# Predictions of a model fitted to DFT for real and hypothetical materials

Compound; Space group; Case; Functional; Lattice contribution to the thermal conductivity with 100 nm grains [W/m·K]
PbAl2O4; Pna21; at 300 K; ML-r2SCAN; 1.50